Neural-network predictions for real and hypothetical materials:

[ML-r2SCAN meta-GGA] ScRe2 on GaN(0001): interface energy = -0.70 J/m²
[ML-r2SCAN meta-GGA] HfRh3 on Si(110): interface energy = -1.09 J/m²
[ML-r2SCAN meta-GGA] Zr5Si3 on 3C-SiC(110): interface energy = 2.10 J/m²
[ML-r2SCAN meta-GGA] Cr on Ge(110): interface energy = 1.44 J/m²
[ML-r2SCAN meta-GGA] PtCoO2 on diamond(100): interface energy = 2.44 J/m²
[ML-r2SCAN meta-GGA] ZrNi3 on O-terminated diamond(001): interface energy = -3.30 J/m²
[ML-r2SCAN meta-GGA] Ti5Si3 on AlGaSb2(110): interface energy = 1.06 J/m²
[ML-r2SCAN meta-GGA] Nb3Ge on GaN(0001): interface energy = 0.78 J/m²
[ML-r2SCAN meta-GGA] TiB2 on BAs(001): interface energy = 2.40 J/m²
[ML-r2SCAN meta-GGA] PtAl2 on c-BN(110): interface energy = 3.51 J/m²
[ML-r2SCAN meta-GGA] ErGa3 on AlP(001): interface energy = 0.34 J/m²
[ML-r2SCAN meta-GGA] Ti3Pt on diamond(111): interface energy = 2.55 J/m²
[ML-r2SCAN meta-GGA] Ta on InGaP2(110): interface energy = -0.35 J/m²
[ML-r2SCAN meta-GGA] Mo2B on Si(100): interface energy = 1.32 J/m²
[ML-r2SCAN meta-GGA] ZrNi2Ga on AlGaN2(0001): interface energy = 0.86 J/m²
[ML-r2SCAN meta-GGA] TaNi2Ga on InAs(100): interface energy = 0.81 J/m²